Surrogate-model predictions

According to ML-predicted HSE, a Ti substitutional on Hf neighboring a Mn substitutional on Hf in polar orthorhombic HfO$_2$ [Pca2$_1$, No. 29] (remark: shallow levels aren't counted) has a (+1/0) donor level above the valence band of 1.27 eV.